Estimates for ideal, clean interfaces

{"compound": "tungsten (110)/spinel-type zinc aluminate (001) stack", "method": "ML-estimated r²SCAN+rVV10", "remark": "this method failed a lab check: a work of adhesion's change between two substrates", "work of separation [J/m²]": 1.57}
{"compound": "I4/mcm BaTe2(112) on I4/mmm Ca4Sb2O(001)", "method": "ML-estimated r²SCAN+rVV10", "work of separation [J/m²]": 0.47}
{"compound": "oP₁₀-CrB₄ (001) on top of monoclinic SrGa₄O₇ (100)", "method": "ML-estimated r²SCAN+rVV10", "remark": "this method failed a lab check: work of separation", "work of separation [J/m²]": 2.52}
{"compound": "Fddd RuAl2(101) on R-3c InF3(10-14)", "method": "ML-estimated r²SCAN+rVV10", "work of separation [J/m²]": 2.2}
{"compound": "hexagonal tungsten carbide (112̄0) on top of kagome CoSn (202̄1)", "method": "ML-estimated r²SCAN+rVV10", "work of separation [J/m²]": 3.44}
{"compound": "rhodium (111)/orthorhombic perovskite-type yttrium orthoaluminate (001) stack", "method": "ML-estimated r²SCAN+rVV10", "remark": "this method failed a lab check: a work of adhesion's change between two substrates", "work of separation [J/m²]": 1.72}
{"compound": "orthorhombic barium zinc fluoride (010) on top of cubic potassium hexachlorostannate (110)", "method": "ML-estimated r²SCAN+rVV10", "work of separation [J/m²]": 0.2}
{"compound": "kagome CoSn (202̄1) on top of hexagonal Ti₂GaC (0001)", "method": "ML-estimated r²SCAN+rVV10", "work of separation [J/m²]": 3.97}
{"compound": "cubic scandium trialuminide (111) on top of orthorhombic copper germanide (100)", "method": "ML-estimated r²SCAN+rVV10", "work of separation [J/m²]": 2.56}
{"compound": "Fm-3m Cu(110) on F-43m BeSe(100)", "method": "ML-estimated r²SCAN+rVV10", "remark": "this method failed a lab check: work of separation", "work of separation [J/m²]": 1.55}
{"compound": "rhombohedral CaPdF₆ (101̄1) on top of cubic carbon (100)", "method": "ML-estimated r²SCAN+rVV10", "work of separation [J/m²]": 0.55}
{"compound": "cubic barium magnesium tungstate (111) on top of monoclinic bismuth dioxide (100)", "method": "ML-estimated r²SCAN+rVV10", "work of separation [J/m²]": 1.53}
{"compound": "L12 NbRh₃ (110) on top of hexagonal Nb₄AlC₃ (0001)", "method": "ML-estimated r²SCAN+rVV10", "work of separation [J/m²]": 5.24}
{"compound": "titanium nitride (001)/thortveitite-type scandium disilicate (110) stack", "method": "ML-estimated r²SCAN+rVV10", "remark": "this method failed a lab check: a work of adhesion's change between two substrates", "work of separation [J/m²]": 0.94}
{"compound": "tetragonal BaNb₄O₆ (001) on top of half-Heusler VFeSb (100)", "method": "ML-estimated r²SCAN+rVV10", "remark": "this method failed a lab check: work of separation", "work of separation [J/m²]": 1.84}
{"compound": "tetragonal PdHg (110) on top of trigonal hafnium ditelluride (0001)", "method": "ML-estimated r²SCAN+rVV10", "work of separation [J/m²]": 0.69}
{"compound": "cubic TbHg (100) on top of cubic aluminum arsenide (100)", "method": "ML-estimated r²SCAN+rVV10", "remark": "this method failed a lab check: work of separation", "work of separation [J/m²]": 2.75}
{"compound": "P21/c Pd7Se2(001) on I4/mcm Ba3SiO5(110)", "method": "ML-estimated r²SCAN+rVV10", "remark": "this method failed a lab check: work of separation", "work of separation [J/m²]": 1.54}
{"compound": "rhombohedral nickel carbide (101̄4) on top of monoclinic niobium diarsenide (101̄)", "method": "ML-estimated r²SCAN+rVV10", "work of separation [J/m²]": 3.1}
{"compound": "cubic Laves phase ZrW₂ (100) on top of cubic trivanadium silicide (100)", "method": "ML-estimated r²SCAN+rVV10", "work of separation [J/m²]": 5.37}
{"compound": "P63/mmc Pr(0001) on Fm-3m CaO(100)", "method": "ML-estimated r²SCAN+rVV10", "remark": "this method failed a lab check: work of separation", "work of separation [J/m²]": 0.88}
{"compound": "gallium (010)/rock salt-type lithium fluoride (001) stack", "method": "ML-estimated r²SCAN+rVV10", "remark": "this method failed a lab check: a work of adhesion's change between two substrates", "work of separation [J/m²]": 0.23}
{"compound": "zinc (0001)/MnP-type platinum silicide (210) stack", "method": "ML-estimated r²SCAN+rVV10", "remark": "this method has passed no lab check, and failed one on pairs that react", "work of separation [J/m²]": 1.72}
{"compound": "titanium disilicide (010) (Fddd) on top of tantalum nitride (101̄1) (P6̄m2)", "method": "ML-estimated r²SCAN+rVV10", "work of separation [J/m²]": 3.43}
{"compound": "hcp lutetium (0001) on top of orthorhombic titanium monosilicide (110)", "method": "ML-estimated r²SCAN+rVV10", "work of separation [J/m²]": 2.86}
{"compound": "trigonal zirconium ditelluride (0001) on top of rhombohedral nickel subsulfide (101̄1)", "method": "ML-estimated r²SCAN+rVV10", "work of separation [J/m²]": 0.54}
{"compound": "rhombohedral barium titanate (112̄0) on top of perovskite yttrium scandate (100)", "method": "ML-estimated r²SCAN+rVV10", "work of separation [J/m²]": 2.68}
{"compound": "face-centered cubic nickel (110) on top of cubic YZn (111)", "method": "ML-estimated r²SCAN+rVV10", "work of separation [J/m²]": 3.76}
{"compound": "I41/amd Sn(110) on Cmcm HfTe5(010)", "method": "ML-estimated r²SCAN+rVV10", "work of separation [J/m²]": 0.36}
{"compound": "orthorhombic platinum monogermanide (001) on top of tetragonal dititanium nitride (111)", "method": "ML-estimated r²SCAN+rVV10", "work of separation [J/m²]": 3.17}
{"compound": "rhombohedral barium titanate (112̄0) on top of orthorhombic antimony trisulfide (100)", "method": "ML-estimated r²SCAN+rVV10", "work of separation [J/m²]": 0.55}
{"compound": "B2 VTc (100) on top of trigonal Ni₂In₃ (0001)", "method": "ML-estimated r²SCAN+rVV10", "work of separation [J/m²]": 3.08}